Neural-network predictions for possibly hypothetical materials

ML-r2SCAN+rVV10 with HSE06 band edges predicts that P63/mmc Co(0001) on P-3m1 MgBe2N2(0001) (remark: this method failed a lab check) has an electron injection barrier of 3.51 eV.

ML-r2SCAN+rVV10 with HSE06 band edges gives the hexagonal NbN (10-11)/rhombohedral Bi2GeTe4 (0001) contact (remark: this method failed a lab check) an electron injection barrier of -0.51 eV.

ML-r2SCAN+rVV10 with HSE06 band edges predicts that Pm-3m LaZn(100) on Fm-3m CeO2(111) (remark: this method failed a lab check) has an electron injection barrier of 0.66 eV.

ML-r2SCAN+rVV10 with HSE06 band edges predicts that the hexagonal WN (10-10)/rhombohedral Sb2TeSe2 (0001) contact (remark: this method failed a lab check) has an electron injection barrier of 0.22 eV.

ML-r2SCAN+rVV10 with HSE06 band edges gives the orthorhombic Ir2Si (001)/tetragonal SrAu2O4 (112) contact (remark: this method failed a lab check) an electron injection barrier of 1.28 eV.

ML-r2SCAN+rVV10 with HSE06 band edges predicts that the hexagonal Ti3Se4 (10-10)/cubic GaP (110) contact (remark: this method failed a lab check) has an electron injection barrier of 1.13 eV.

ML-r2SCAN+rVV10 with HSE06 band edges gives Fm-3m HfN(100) on P21/c HfO2(10-1) (remark: this method failed a lab check) an electron injection barrier of 0.97 eV.

ML-r2SCAN+rVV10 with HSE06 band edges predicts that the face-centered cubic Ag (100)/cubic BeS (110) contact (remark: this method failed a lab check) has an electron injection barrier of 1.40 eV.

ML-r2SCAN+rVV10 with HSE06 band edges predicts that the hexagonal NiAs (10-10)/cubic PbS (110) contact (remark: this method failed a lab check) has an electron injection barrier of -0.02 eV.

ML-r2SCAN+rVV10 with HSE06 band edges gives P4/mmm NbRu(111) on P-3m1 CaO2H2(0001) (remark: this method failed a lab check) an electron injection barrier of 1.31 eV.

ML-r2SCAN+rVV10 with HSE06 band edges predicts that the β-Mo2N (001)/cubic ErAuSn (100) contact (remark: this method failed a lab check; 4f levels left out) has an electron injection barrier of 0.19 eV.

ML-r2SCAN+rVV10 with HSE06 band edges predicts that the hexagonal Mg (0001)/cubic Cs2GeF6 (111) contact, coincidence cell 3 (remark: this method failed a lab check) has an electron injection barrier of 1.56 eV.

ML-r2SCAN+rVV10 with HSE06 band edges gives the tetragonal Mn3Ga (001)/orthorhombic SrV2O6 (001) contact (remark: this method failed a lab check) an electron injection barrier of 0.60 eV.

ML-r2SCAN+rVV10 with HSE06 band edges predicts that Pm-3m VRh3(110) on R-3m B(01-12) (remark: this method failed a lab check) has an electron injection barrier of 1.38 eV.

ML-r2SCAN+rVV10 with HSE06 band edges gives the tetragonal FePt (001)/cubic BeSe (110) contact, coincidence cell 2 (remark: this method failed a lab check) an electron injection barrier of 1.43 eV.

ML-r2SCAN+rVV10 with HSE06 band edges predicts that the CrB-type TaB (010)/tetragonal LaCuOSe (101) contact (remark: this method failed a lab check) has an electron injection barrier of 0.99 eV.